Learned estimates of DFT results for known or invented materials (not first-principles results):

At the ML-r2SCAN with HSE06 band edges level, an interstitial H atom in Zr₃La₄S₁₂ (space group P1) (in the growth that favours it most) (remark: further charges may be stable) shows a formation energy with the Fermi level at midgap of 0.70 eV.
According to ML-r2SCAN+rVV10, C₁₂H₁₂Br₂N₈ (space group P1) has a predicted band gap Eg of 3.46 eV.
At the ML-r2SCAN with HSE06 band edges level, substitutional Mn on the Li site in SnAcLi₂GeS₆ (space group P23) (remark: further charges may be stable) shows an E(0/-1) - E_VBM of 2.03 eV.
According to ML-r2SCAN, a dilute Sr solute in W (space group Im-3m) has an impurity solution energy relative to its pure element of 6.27 eV.
At the ML-RPBE level, a (123̄1) slab of Ni₁₂Ca₂P₇ (space group P6̄) shows an Ead of N using RPBE of 0.18 eV.
According to ML-r2SCAN+rVV10, CrSi₂ (101̄0) (P6₂22) with a ZnF₂ (100) (P4₂/mnm) overlayer (remark: this method failed a lab check) has an interface separation energy of 1.81 J/m2.
According to ML-r2SCAN, the (111) surface of FeSi (space group Pnma) has a WF of 4.56 eV.
According to ML-r2SCAN+rVV10, bilayer RbRe2O4F7 (remark: this method failed a lab check) has a separation work of 0.287 J/m2.